Estimates from a network trained on simulations (not simulated directly)

Crystal  Theory  Remark  Result
As57Se35Si8 glass  ML-r²SCAN+D3  a learned potential made the glass  estimated E_g (without band tails) 1.56 eV
amorphous Si66La19Nb15 oxide  ML-DFT-HSE06  a learned potential made the glass  estimated band gap (tail states included) 5.00 eV
amorphous Si63Sr37 oxide  ML-DFT-r2SCAN  a learned potential made the glass  estimated band gap (tail states included) 4.31 eV
Si0.49Y0.42Al0.09OxNy glass (N/(N+O) = 0.37)  ML-DFT-HSE06  a learned potential made the glass  estimated band gap (tail states included) 4.32 eV
La0.54Al0.3Si0.16O1.58 glass  ML-DFT-r2SCAN  a learned potential made the glass  estimated band gap (tail states included) 4.24 eV
amorphous Sn53Cu38Ta9 oxide  ML-DFT-HSE06  a learned potential made the glass  estimated band gap (tail states included) 3.67 eV
amorphous Si91La6Mg3 oxynitride with 33% N  ML-DFT-HSE06  a learned potential made the glass  estimated band gap (tail states included) 4.50 eV
amorphous Si54Y24Al22 oxynitride with 31% N  ML-DFT-HSE06  a learned potential made the glass  estimated band gap (tail states included) 4.52 eV
Ge23Sb31Se38Te8 glass  ML-r²SCAN+D3  a learned potential made the glass  estimated E_g (without band tails) 1.19 eV
amorphous Ge26S43Te31  ML-r²SCAN+D3  a learned potential made the glass  estimated E_g (without band tails) 1.46 eV
As9Ge8S80Si3 glass  ML-r²SCAN+D3  a learned potential made the glass  estimated E_g (without band tails) 2.40 eV
Al0.5Sc0.3Ga0.2O1.5 glass  ML-DFT-r2SCAN  a learned potential made the glass  estimated band gap (tail states included) 3.97 eV
Si0.64Ta0.36OxNy glass (N/(N+O) = 0.32)  ML-DFT-HSE06  a learned potential made the glass  estimated band gap (tail states included) 3.31 eV
Ge22Se50Te28 glass  ML-DFT-HSE06  a learned potential made the glass  estimated E_g (without band tails) 1.88 eV
Si0.73Ta0.14Al0.13OxNy glass (N/(N+O) = 0.21)  ML-DFT-HSE06  a learned potential made the glass  estimated band gap (tail states included) 3.78 eV
amorphous Sc46Si37Al17 oxide  ML-DFT-r2SCAN  a learned potential made the glass  estimated band gap (tail states included) 4.26 eV
P31Se69 glass  ML-DFT-HSE06  a learned potential made the glass  estimated E_g (without band tails) 2.24 eV
Al0.42Sc0.32Ta0.26O1.76 glass  ML-DFT-HSE06  a learned potential made the glass  estimated band gap (tail states included) 5.08 eV
Si0.5La0.46Mg0.04OxNy glass (N/(N+O) = 0.23)  ML-DFT-HSE06  a learned potential made the glass  estimated band gap (tail states included) 4.38 eV
Ge26S39Sb4Si14Te17 glass  ML-DFT-HSE06  a learned potential made the glass  estimated E_g (without band tails) 2.03 eV
amorphous Si75Sc15Ti10 oxide  ML-DFT-r2SCAN  a learned potential made the glass  estimated band gap (tail states included) 3.54 eV
Ga11S67Sb13Si9 glass  ML-r²SCAN+D3  a learned potential made the glass  estimated E_g (without band tails) 1.93 eV
Mg0.47Ga0.36Sc0.09Si0.08O1.305 glass  ML-DFT-r2SCAN  a learned potential made the glass  estimated band gap (tail states included) 3.51 eV
amorphous Si21Sb20S59  ML-r²SCAN+D3  a learned potential made the glass  estimated E_g (without band tails) 2.19 eV